Estimates, from a fitted model

Columns: ML-estimated band gap [eV]; ML-estimated melting temperature T_m [K]
Zr0.37Ti0.63O2, 3.53 2200
LaGa3MoN6, 2.49 1700
Mn0.7Zn0.3SiN2, 3.71 1900
KGa2SnPS7, 2.92 950
NaDyP4O12, 7.50 1200
aluminium monoselenide, 2.32 1400
Ga1.45Cu0.55S2.65, 2.26 1400
Cu0.32Bi2Se2.75S0.25, 0.67 930
BAs0.85P0.15O4 (I-4), 6.17 1100
Cs0.9Rb0.1CuBr3, 1.70 740
NaGd2CuSe4, 1.71 1500
SrAg2SnS4, 1.59 1200
NaAg3Se2, 0.93 1100
Ba2MnO4, 1.39 1800
RbHAsO3F, 5.45 730
Sb1.9Os0.1O3, 2.14 950